However they are worded, all statements below give machine-learned estimates of the named method's results, not calculations or measurements. Some random noise has been added.

ML-r2SCAN+rVV10 interfacial work of separation for the Ru(0001)/MoO2(010) interface with an amount of O equivalent to 0.15 ML (remark: this method has passed no lab check, and failed one on pairs that react): about 2.1 J m-2.
[ML-r2SCAN+rVV10] The impurity-modified work of separation for Bi(0001) on MoN-terminated MoN(11-20) with 5.4 atoms/nm² of N where the two meet (remark: this method has passed no lab check, and failed one on pairs that react) is 0.9 J m-2.
When the TiAl(101)/polar orthorhombic hafnia-structured HfO2(110) interface after the addition of an amount of C equivalent to 0.60 ML (remark: not checked against measurements) is treated with ML-r²SCAN, the interfacial work of separation (both surfaces relaxed, impurity retained by the one that binds it more strongly) is 1.97 J m-2.
In this work, the film-substrate work of separation (including relaxation, with the impurity remaining on the surface where it is more stable) for Cr(110) on NiGe(210) with Cl impurities at 1.3e15 cm⁻² between them (remark: not checked against measurements) at the ML-r²SCAN level is 0.53 J m-2.
The ML-r2SCAN+rVV10 functional places the relaxed work of separation for a film of Ta(110) on TiN(001) with O at an areal density of 5.6 nm^-2 at the interface (remark: this method has passed no lab check, and failed one on pairs that react) at 1.6 J m-2.
For tetragonal zirconia-structured HfO2(101) coated with Re(0001), with 1.1e15 O atoms per square centimetre at the boundary (remark: not checked against measurements), the ML-r²SCAN relaxed separation energy per unit area is about 0.82 J m-2.
For a layer of Co(0001) on a substrate of quartz-structured SiO2(0001) with Cr at an areal density of 4.9 nm^-2 sandwiched between them (remark: this method failed a lab check: a work of adhesion's change between two substrates), the film-substrate work of separation (including relaxation, with the impurity remaining on the surface where it is more stable) at the ML-r2SCAN+rVV10 level of theory is 1.0 J m-2.
Going by ML-r2SCAN+rVV10, the film-substrate work of separation (including relaxation, with the impurity remaining on the surface where it is more stable) for the Rh(111)/CaCO3(10-14) interface with 1.2e15 atoms/cm² of O (remark: this method failed a lab check: a work of adhesion's change between two substrates) should be about 0.34 J m-2.
The ML-r²SCAN number for the interfacial work of separation of an interface holding H at a dose of 2.1e14 cm^-2 between Rh(111) and LiTaO3(10-10) (remark: not checked against measurements) is 0.6 J m-2.
